Estimates for ideal, clean interfaces

formula  method  remark  work of separation [J/m²]
film of Hf5Si3 (10-10) on Re (10-10)  estimated r2SCAN+rVV10  -  5.29
film of Rh2P (110) on perovskite CaSnO3 (100)  estimated r2SCAN+rVV10  this method failed a lab check: work of separation  1.67
P63/mmc Ti2InN(0001) on Pm-3m TmTl(110)  estimated r2SCAN+rVV10  -  3.02
film of TiAlN2 (001) [rock salt (100)] on MoSi2 (001)  estimated r2SCAN+rVV10  -  2.51
film of Ba2HfS4 (001) on SnO2 (100)  estimated r2SCAN+rVV10  -  0.83
film of NaInSe2 (10-14) on SrHfO3 (010)  estimated r2SCAN+rVV10  -  1.12
film of YCo5 (11-21) on ErMg (111)  estimated r2SCAN+rVV10  -  3.32
R-3m RbHoO2(0001) on I4/mcm TlInTe2(110)  estimated r2SCAN+rVV10  -  0.39
film of tetragonal YSi2 (101) on Pt (111)  estimated r2SCAN+rVV10  -  4.33
film of PtP2 (110) on PbBi2S4 (001)  estimated r2SCAN+rVV10  -  1.27
P-6m2 MoC(11-20) on I4/mcm W5Si3(100)  estimated r2SCAN+rVV10  -  2.87
Cmcm Y3Ge4(001) on C2/c Cu6Sn5(110)  estimated r2SCAN+rVV10  -  1.86
film of MgBe2N2 (10-11) on ThOS (001)  estimated r2SCAN+rVV10  -  0.55
film of ScNi2 (110) on MgSb2O6 (001)  estimated r2SCAN+rVV10  this method failed a lab check: work of separation  4.62
Fm-3m Ir(111) on Fd-3m ScNi2(110)  estimated r2SCAN+rVV10  -  4.97
film of RuAl (110) on Al (100)  estimated r2SCAN+rVV10  -  4.05
film of TbAs (100) on CoO (100)  estimated r2SCAN+rVV10  this method failed a lab check: work of separation  1.13
film of BPO4 (100) on NaI (110)  estimated r2SCAN+rVV10  -  0.42
Ga (010)/ZrSi (111) interface  estimated r2SCAN+rVV10  this method has passed no lab check, and failed one on pairs that react  2.29
film of In4Se3 (010) on BaZrO3 (110)  estimated r2SCAN+rVV10  -  0.64
film of RuO2 (110) on LaRu2 (100)  estimated r2SCAN+rVV10  -  3.59
film of HfGe2 (010) on RbBr (100)  estimated r2SCAN+rVV10  this method failed a lab check: work of separation  0.32
film of tetragonal HfO2 (101) on SrZn2As2 (0001)  estimated r2SCAN+rVV10  -  0.84
P21/c SrNb2O6(010) on I-42d CuGaS2(110)  estimated r2SCAN+rVV10  -  0.54